Task: estimate the ML-r2SCAN result for Ac2F2STe (space group No. 164).
Answer: energy separation to the next conduction band 1.40 eV

Task: estimate the ML-r²SCAN+rVV10 result for CsS6Sn4Tl3 (space group No. 146).
Answer: energy separation to the next conduction band 0.18 eV

Task: estimate the ML-r²SCAN+rVV10 result for BeCl4K2 (space group No. 11).
Answer: energy separation to the next conduction band 1.04 eV

Task: estimate the ML-r2SCAN result for CsF5PdZn (space group No. 74).
Answer: energy separation to the next conduction band 0.90 eV

Q: What does ML-r²SCAN+rVV10 give for PbRaSe4Sr2 (space group No. 2)?
A: The energy separation to the next conduction band is 0.27 eV.

Task: estimate the ML-r2SCAN result for H4O8Rh3Tl (space group No. 166).
Answer: energy separation to the next conduction band 0.52 eV

Q: What does ML-r²SCAN+rVV10 give for Ba2In2Cu4Bi4Se17 (space group C2/m)?
A: The energy separation to the next conduction band is 0.12 eV.

Task: estimate the ML-r²SCAN+rVV10 result for Na3P5Se18Zr2 (space group No. 9).
Answer: energy separation to the next conduction band 0.00 eV

Task: estimate the ML-r²SCAN+rVV10 result for CsPPtS4 (space group No. 140).
Answer: energy separation to the next conduction band 0.57 eV

Q: What does ML-r²SCAN+rVV10 give for C20H14Br2N4O2 (space group No. 2)?
A: The energy separation to the next conduction band is 0.06 eV.

Q: What does ML-r2SCAN give for Ba2F7La (space group No. 15)?
A: The energy separation to the next conduction band is 0.01 eV.

Task: estimate the ML-r2SCAN result for AgO8S2Tl (space group No. 12).
Answer: energy separation to the next conduction band 3.43 eV

Task: estimate the ML-r²SCAN+rVV10 result for Br3Cu2Rb (space group No. 63).
Answer: energy separation to the next conduction band 1.29 eV

Q: What does ML-r2SCAN give for As4La2O13 (space group No. 15)?
A: The energy separation to the next conduction band is 0.50 eV.

Task: estimate the ML-r2SCAN result for Gd2O11Po4 (space group No. 15).
Answer: energy separation to the next conduction band 0.08 eV

Q: What does ML-r²SCAN+rVV10 give for GeSe3Sr2 (space group No. 15)?
A: The energy separation to the next conduction band is 0.05 eV.

Q: What does ML-r²SCAN+rVV10 give for Tl2YCrS4 (space group P2/m)?
A: The energy separation to the next conduction band is 0.16 eV.

Task: estimate the ML-r²SCAN+rVV10 result for C9H20LiN3O2Se (space group No. 2).
Answer: energy separation to the next conduction band 0.07 eV

Task: estimate the ML-r²SCAN+rVV10 result for MgO4Sb2 (space group No. 12).
Answer: energy separation to the next conduction band 0.84 eV

Task: estimate the ML-r2SCAN result for Ra3Si4P6 (space group R-3).
Answer: energy separation to the next conduction band 0.45 eV

Q: What does ML-r2SCAN give for MgYF5 (space group C2/c)?
A: The energy separation to the next conduction band is 0.48 eV.

Task: estimate the ML-r²SCAN+rVV10 result for H17NO8P8 (space group No. 2).
Answer: energy separation to the next conduction band 0.07 eV

Task: estimate the ML-r2SCAN result for OsIrSiP7 (space group Pc).
Answer: energy separation to the next conduction band 0.12 eV

Q: What does ML-r2SCAN give for SrLu2F8 (space group C2/m)?
A: The energy separation to the next conduction band is 0.89 eV.

Task: estimate the ML-r²SCAN+rVV10 result for CsKRbSb (space group No. 164).
Answer: energy separation to the next conduction band 1.53 eV

Task: estimate the ML-r2SCAN result for Br4Li2Mg (space group No. 62).
Answer: energy separation to the next conduction band 0.74 eV

Q: What does ML-r²SCAN+rVV10 give for B2F8Zn (space group No. 15)?
A: The energy separation to the next conduction band is 0.86 eV.

Task: estimate the ML-r²SCAN+rVV10 result for CaLiP (space group No. 62).
Answer: energy separation to the next conduction band 0.13 eV

Task: estimate the ML-r2SCAN result for KNa3U4Mo2O20 (space group P-1).
Answer: energy separation to the next conduction band 0.02 eV

Task: estimate the ML-r²SCAN+rVV10 result for H8N10Zr6 (space group No. 14).
Answer: energy separation to the next conduction band 0.16 eV

Task: estimate the ML-r2SCAN result for BrCaO4Tc (space group No. 12).
Answer: energy separation to the next conduction band 0.01 eV

Task: estimate the ML-r2SCAN result for LiO3V (space group No. 198).
Answer: energy separation to the next conduction band 0.00 eV